Estimated by a model fitted to DFT

When a fcc Ni(110)/rhombohedral CaPtF6(11-20) stack is calculated with ML-r2SCAN+rVV10 (remark: this method failed a lab check: work of separation), the work of interfacial separation is 1.71 J m-2.

When a tetragonal Nb3Si2(110)/orthorhombic Co2Si(001) stack is calculated with ML-r2SCAN+rVV10, the work of interfacial separation is 4.92 J m-2.

We ran ML-r2SCAN+rVV10 on a tetragonal Nb5Te4(100)/orthorhombic Ir2Si(010) stack and found that its work of interfacial separation is 1.3 J m-2.

When a cubic LuS(100)/tetragonal Hf2Si(211) stack is calculated with ML-r2SCAN+rVV10, the work of interfacial separation is 1.79 J m-2.

When a CrB-type TaB(111)/half-Heusler NbFeSb(110) stack is calculated with ML-r2SCAN+rVV10 (remark: this method failed a lab check: work of separation), the work of interfacial separation is 3.49 J m-2.

We ran ML-r2SCAN+rVV10 on a hexagonal Co(10-10)/half-Heusler VFeSb(110) stack (remark: this method failed a lab check: work of separation) and found that its work of interfacial separation is 3.43 J m-2.

We ran ML-r2SCAN+rVV10 on Pbcn FeAl3Si2(110) on P-3m1 CaMg2N2(0001) (remark: this method failed a lab check: work of separation) and found that its work of interfacial separation is 1.32 J m-2.

We ran ML-r2SCAN+rVV10 on Fm-3m Al(111) on P63/mmc Zr(10-11) and found that its work of interfacial separation is 3.17 J m-2.

We ran ML-r2SCAN+rVV10 on Im-3m Na(110) on Fm-3m SrCl2(110) (remark: this method failed a lab check: work of separation) and found that its work of interfacial separation is 0.27 J m-2.

We ran ML-r2SCAN+rVV10 on a tetragonal CuAu(001)/orthorhombic BiInO3(100) stack (remark: this method failed a lab check: work of separation) and found that its work of interfacial separation is 1.73 J m-2.

We ran ML-r2SCAN+rVV10 on Pm-3n V3Si(110) on P6/mmm NbAu2(10-10) and found that its work of interfacial separation is 4.99 J m-2.

We ran ML-r2SCAN+rVV10 on the 4H-structured SiC(10−10)–Al(111) interface (remark: this method failed its lab check) and found that its work of separation (WoS) is 2.6 J m-2.

When a cubic MgPd(100)/rhombohedral RbHoO2(10-14) stack is calculated with ML-r2SCAN+rVV10 (remark: this method failed a lab check: work of separation), the work of interfacial separation is 0.86 J m-2.

When a fcc Co(111)/tetragonal Sr2Nb5O9(001) stack is calculated with ML-r2SCAN+rVV10, the work of interfacial separation is 1.92 J m-2.

We ran ML-r2SCAN+rVV10 on a paraelectric BaAl2O4(0001)/rhombohedral MgTiO3(0001) stack and found that its work of interfacial separation is 3.2 J m-2.

We ran ML-r2SCAN+rVV10 on a rock-salt TbTe(100)/hexagonal Zn(0001) stack and found that its work of interfacial separation is 0.96 J m-2.